Machine-learning estimates, not calculations

film of BaMg₂Sb₂ (0001) (P3̄m1) on RuGa₂ (001) (Fddd) by ML-predicted r2SCAN+rVV10 → work of separation (WoS) 1.64 J/m²
film of ZrO₂ (110) (Fm3̄m) on BeS (110) (F4̄3m) by ML-predicted r2SCAN+rVV10 → work of separation (WoS) 2.15 J/m²
film of KAs (010) (P2₁2₁2₁) on CaIr₂P₂ (0001) (P3₂21) by ML-predicted r2SCAN+rVV10 → work of separation (WoS) 0.88 J/m²
film of Zr (101̄0) (P6₃/mmc) on Li (110) (Im3̄m) by ML-predicted r2SCAN+rVV10 → work of separation (WoS) 1.75 J/m²
film of SnNb₂O₆ (100) (C2/c) on AlGaN₂ (100) (Pmc2₁) [wurtzite (11-20)] by ML-predicted r2SCAN+rVV10 → work of separation (WoS) 1.28 J/m²
film of ZrTe (101̄0) (P6̄m2) on MgGeN₂ (010) (Pna2₁) by ML-predicted r2SCAN+rVV10 (remark: this method failed a lab check: work of separation) → work of separation (WoS) 0.63 J/m²
film of Au₂O₃ (110) (Fdd2) on TlBiS₂ (011̄2) (R3̄m) by ML-predicted r2SCAN+rVV10 → work of separation (WoS) 2.21 J/m²
film of InAs (110) (F4̄3m) on SrZnO₂ (001) (Pnma) by ML-predicted r2SCAN+rVV10 → work of separation (WoS) 1.29 J/m²
film of Hf₂N₂S (011̄1) (P3̄m1) on InPO₄ (010) (Cmcm) by ML-predicted r2SCAN+rVV10 → work of separation (WoS) 1.12 J/m²
film of Li₂CeP₂ (0001) (P3̄m1) on Al₂O₃ (0001) (R3̄c) by ML-predicted r2SCAN+rVV10 → work of separation (WoS) 1.46 J/m²
film of Ca (100) (Fm3̄m) on C (100) (Fd3̄m) by ML-predicted r2SCAN+rVV10 (remark: this method failed a lab check: work of separation) → work of separation (WoS) 3.48 J/m²
film of CsCuO (110) (Cmcm) on YPO₄ (100) (I4₁/amd) by ML-predicted r2SCAN+rVV10 → work of separation (WoS) 0.34 J/m²